Formula & Symmetry & Theory & Hole mass [m_e] \\
\hline
NiGa$_2$Cl$_8$ & No. 15 & ML-r2SCAN+U+rVV10 & 9.3 \\